Q: What does ML-r2SCAN+rVV10 give for the interface between Be(0001) and KCl(110) (remark: this method failed a lab check)?
A: The work of separation is 0.27 J/m².

Task: estimate the ML-r2SCAN+rVV10 result for the interface between Cu3Au(111) and LiYF4(112) (remark: this method failed a lab check).
Answer: work of separation 0.44 J/m²

Q: What does ML-r2SCAN+rVV10 give for the interface between Sb(0001) and LaOCl(001) (remark: this method failed a lab check)?
A: The work of separation is 0.23 J/m².

Q: What does ML-r2SCAN+rVV10 give for CuZn(110) on TiO2(100) (rutile structure) (remark: this method failed a lab check)?
A: The work of separation is 0.62 J/m².

Task: estimate the ML-r2SCAN+rVV10 result for the interface between TiAl(101) and AlN(10−10) (remark: this method failed a lab check).
Answer: work of separation 2.56 J/m²

Task: estimate the ML-r2SCAN+rVV10 result for the interface between Ag(111) and La-terminated La2SiO5(010) (remark: this method failed a lab check).
Answer: work of separation 0.69 J/m²

Task: estimate the ML-r2SCAN+rVV10 result for the interface between CuAu(101) and Al-terminated Ti2AlC(0001) (remark: this method failed a lab check).
Answer: work of separation 2.96 J/m²

Q: What does ML-r2SCAN+rVV10 give for NiAl(110) on TaN(10−10) (tungsten carbide structure) (remark: this method failed a lab check)?
A: The work of separation is 2.00 J/m².